Predictions of a model fitted to DFT for known or invented materials.

When La<sub>2</sub>Rh intermetallic (space group Pnma, orthorhombic) is calculated with ML-optB86b-vdW, the estimated band gap is 0.0 eV.

When Te16H20N10O4S2Zn (space group P-1) is calculated with ML-r2SCAN+rVV10, the average electron effective mass is 0.8 mₑ.

When Y4GeSb3Pt20 (space group P2/m) is calculated with ML-HSE06 hybrid DFT, the estimated band gap is 0.0 eV.

We ran ML-r2SCAN meta-GGA on Ba<sub>3</sub>Ca<sub>6</sub>ZnCd<sub>2</sub>O<sub>24</sub> (space group Cm, monoclinic) and found that its hole effective mass is 4 mₑ.

We ran ML-HSE06 + SOC on the AlSb<sub>0.4375</sub>As<sub>0.5625</sub>–In<sub>0.625</sub>Al<sub>0.3125</sub>Ga<sub>0.0625</sub>As<sub>0.5</sub>P<sub>0.5</sub> heterointerface, strained to GaAs (001) (remark: this method failed a lab check) and found that its VBM of AlAs<sub>0.5625</sub>Sb<sub>0.4375</sub> relative to In<sub>0.625</sub>Al<sub>0.3125</sub>Ga<sub>0.0625</sub>As<sub>0.5</sub>P<sub>0.5</sub> is 0.4 eV.

We ran ML-r2SCAN meta-GGA on MgScRhAuC (space group I4mm, tetragonal) and found that its estimated band gap is 0.0 eV.

We ran ML-r2SCAN+rVV10 on the (001) surface of lead mercury manganese oxide (Pb<sub>7</sub>HgMn<sub>12</sub>O<sub>32</sub>) (space group Cm, monoclinic) and found that its surface energy σ is 0.6 J/m².

We ran ML-r2SCAN meta-GGA on MgPtMoO6 (space group P312) and found that its ion-clamped dielectric constant (r²SCAN) is 6.7.

When Ti<sub>8</sub>C<sub>3</sub>N<sub>2</sub> (space group C2/m, monoclinic) is calculated with ML-r2SCAN meta-GGA, the shear modulus G is 118 GPa.

We ran ML-r2SCAN+U on copper calcium vanadium oxide (CuCa<sub>32</sub>V<sub>7</sub>O<sub>40</sub>) (space group P4/m, tetragonal) and found that its estimated band gap is 0.6 eV.

We ran ML-r2SCAN+rVV10 on a two-layer WSe<sub>2</sub> slab (remark: this method failed a lab check) and found that its interlayer separation energy is 0.35 J/m².

When ruthenium interstitial migration in Ru<sub>2</sub>MnIn intermetallic (space group I4/mmm, tetragonal) (path: the easiest) is calculated with ML-r2SCAN on a learned potential's paths, the barrier height for migration is 0.5 eV.